Rough figures, taken from calculations and perturbed at random

- zinc-blende InP, pair made of nitrogen replacing phosphorus and nitrogen replacing phosphorus: approximate HSE binding energy (positive if they attract) (N_P(0) + N_P(0) → N_P–N_P(0)) -0.42 eV
- polar orthorhombic HfO₂ (No. 29), pair made of yttrium replacing hafnium and yttrium replacing hafnium: approximate HSE binding energy (positive if they attract) (between neutral defects) -0.06 eV
- alpha-Al2O3 (R-3c), C on O's site next to interstitial H: approximate HSE (remark: C_O–H_i(+7) may not be converged; C_O(+6) may not be converged) binding energy (positive if they attract) (C_O(+6) + H_i(+1) → C_O–H_i(+7)) -2.18 eV
- alpha-quartz SiO₂ (No. 154), pair made of sulfur replacing oxygen and tin replacing silicon: approximate HSE binding energy (positive if they attract) (S_O(0) + Sn_Si(0) → S_O–Sn_Si(0)) 0.71 eV
- rhombohedral AlLaO₃ (No. 167), pair made of an interstitial hydrogen atom and an interstitial hydrogen atom: approximate HSE binding energy (positive if they attract) (H_i(-1) + H_i(+1) → H_i–H_i(0)) 2.13 eV
- c-Si, pair made of aluminum at a substitutional site and tin at a substitutional site: approximate HSE (remark: Al_Si–Sn_Si(0) may not be converged) binding energy (positive if they attract) (between neutral defects) -0.05 eV
- 4H-SiC (No. 186), pair made of gallium replacing silicon and vanadium replacing silicon: approximate HSE binding energy (positive if they attract) (Fermi level at mid-gap) 0.3 eV
- wurtzite AlN (P63mc), Zn on Al's site next to a vacancy of N: approximate HSE binding energy (positive if they attract) (between neutral defects) 5.26 eV
- zinc-blende GaAs, pair made of copper replacing gallium and magnesium replacing gallium: approximate HSE binding energy (positive if they attract) (between neutral defects) -0.13 eV
- bromellite (BeO), pair made of boron replacing beryllium and lithium replacing beryllium: approximate HSE (remark: B_Be–Li_Be(-6) can rearrange into a lower defect; some electrons of B_Be–Li_Be(-6) may be the host's own; B_Be–Li_Be(-6) may not be converged; B_Be(-4) can rearrange into a lower defect; B_Be(-4) may not be converged) binding energy (positive if they attract) (Fermi level at the conduction band's bottom) -1.89 eV
- hafnon (HfSiO₄), pair made of aluminum replacing silicon and aluminum replacing silicon: approximate HSE (remark: the host may rearrange around Al_Si–Al_Si(+1)) binding energy (positive if they attract) (Al_Si(0) + Al_Si(+1) → Al_Si–Al_Si(+1)) 0.9 eV
- 2H-MoS₂ (No. 194), pair made of tantalum replacing molybdenum and a molybdenum vacancy defect: approximate HSE (remark: Ta_Mo–v_Mo(-3) may not be converged) binding energy (positive if they attract) (Ta_Mo(-1) + v_Mo(-2) → Ta_Mo–v_Mo(-3)) -0.99 eV